Estimated by a model fitted to DFT

Crystal	Method	Remark	Work of interfacial separation [J m-2]
film of tetragonal TiH2(101) on rock-salt KF(100)	ML-predicted r2SCAN+rVV10	this method failed a lab check: work of separation	0.29
film of AuCu3-type TmIn3(100) on hexagonal Dy(0001)	ML-predicted r2SCAN+rVV10	-	2.31
film of orthorhombic Pd3B(001) on β′-TaRu(101)	ML-predicted r2SCAN+rVV10	-	4.29
P63/mmc Ti2AlC(0001) on Im-3m W(111)	ML-predicted r2SCAN+rVV10	-	4.33